Q: What does ML-r²SCAN give for La2Ni3Ga2 (P63/mmc)?
A: The mean sound speed is 2.07 km/s.

Task: estimate the ML-r²SCAN result for trigonal N$_9$Sr$_2$Ti$_6$ (No. 162).
Answer: mean sound speed 5.45 km/s

Task: estimate the ML-r2SCAN+rVV10 result for Ni2In2O5 (P2/c).
Answer: mean sound speed 3.51 km/s

Q: What does ML-r²SCAN give for hexagonal CaCu$_6$La$_2$ (No. 191)?
A: The mean sound speed is 1.82 km/s.

Task: estimate the ML-r²SCAN result for tetragonal IrPd$_3$Ti$_8$ (No. 123).
Answer: mean sound speed 3.32 km/s

Q: What does ML-r²SCAN give for monoclinic CaNi$_5$P$_3$Sc (No. 6)?
A: The mean sound speed is 3.94 km/s.

Q: What does ML-r2SCAN+rVV10 give for orthorhombic Ac$_4$O$_3$Se$_3$ (No. 26)?
A: The mean sound speed is 2.20 km/s.

Q: What does ML-r2SCAN+U give for orthorhombic Ce$_2$F$_3$N (No. 72)?
A: The mean sound speed is 2.60 km/s.

Task: estimate the ML-r²SCAN result for tetragonal Au$_2$Hf$_3$Mo (No. 123).
Answer: mean sound speed 1.93 km/s

Q: What does ML-r²SCAN give for monoclinic Mg$_2$MoO$_5$ (No. 15)?
A: The mean sound speed is 4.38 km/s.

Q: What does ML-r²SCAN give for rhombohedral AuCo$_4$Ge$_8$In (No. 166)?
A: The mean sound speed is 2.47 km/s.

Q: What does ML-r²SCAN give for La2Al2InFe15Co6 (Pnma)?
A: The mean sound speed is 3.00 km/s.

Task: estimate the ML-r²SCAN result for trigonal CaCe$_2$Mg$_2$Ru$_4$Zn$_3$ (No. 156).
Answer: mean sound speed 2.40 km/s

Q: What does ML-r²SCAN give for cubic Al$_4$BaLa (No. 216)?
A: The mean sound speed is 3.28 km/s.

Q: What does ML-r2SCAN+rVV10 give for Cr2Se (P4/nmm)?
A: The mean sound speed is 2.45 km/s.

Task: estimate the ML-r²SCAN result for hexagonal Sb$_3$Ti (No. 194).
Answer: mean sound speed 2.40 km/s

Q: What does ML-r2SCAN+rVV10 give for CsKMg2Bi2 (P4mm)?
A: The mean sound speed is 1.83 km/s.

Task: estimate the ML-r²SCAN result for YRh4Pt5 (P4/mmm).
Answer: mean sound speed 2.71 km/s

Q: What does ML-r²SCAN give for orthorhombic Al$_{12}$Hf$_5$Os$_2$Rh$_5$ (No. 38)?
A: The mean sound speed is 3.17 km/s.

Task: estimate the ML-r²SCAN result for orthorhombic AgY$_4$Zn$_3$ (No. 25).
Answer: mean sound speed 2.25 km/s

Task: estimate the ML-r²SCAN result for tetragonal ordered Nb$_{0.2}$Ta$_{0.8}$Ru (No. 123).
Answer: mean sound speed 2.68 km/s

Task: estimate the ML-r²SCAN result for tetragonal ordered Cu$_2$As$_{0.5}$P$_{0.5}$Rh$_2$ (No. 121).
Answer: mean sound speed 2.66 km/s

Q: What does ML-r²SCAN give for V2ZnSi (P63/mmc)?
A: The mean sound speed is 3.97 km/s.

Task: estimate the ML-r2SCAN+U result for triclinic Ir$_{21}$O$_{23}$ (No. 1).
Answer: mean sound speed 2.59 km/s

Q: What does ML-r²SCAN give for hexagonal In$_3$ScU$_2$Y$_3$ (No. 189)?
A: The mean sound speed is 2.36 km/s.

Task: estimate the ML-r²SCAN result for orthorhombic In$_3$Si$_2$Sr (No. 63).
Answer: mean sound speed 2.19 km/s

Task: estimate the ML-r²SCAN result for monoclinic FeGaMn$_2$Se$_{12}$Zr$_4$ (No. 12).
Answer: mean sound speed 2.33 km/s

Q: What does ML-r²SCAN give for monoclinic Au$_2$HgPdSr$_8$ (No. 10)?
A: The mean sound speed is 1.58 km/s.

Task: estimate the ML-r2SCAN+U result for monoclinic Gd$_7$O$_{21}$TeV$_4$ (No. 14).
Answer: mean sound speed 3.14 km/s

Task: estimate the ML-r²SCAN result for hexagonal Ga$_2$MgPt$_4$Zr (No. 187).
Answer: mean sound speed 2.31 km/s

Task: estimate the ML-r2SCAN+rVV10 result for cubic Co$_2$NiTe$_4$ (No. 227).
Answer: mean sound speed 2.58 km/s

Q: What does ML-r2SCAN+rVV10 give for orthorhombic ordered W$_{0.5}$Mo$_{0.5}$Te$_{0.5}$Se$_{1.5}$ (No. 31)?
A: The mean sound speed is 2.25 km/s.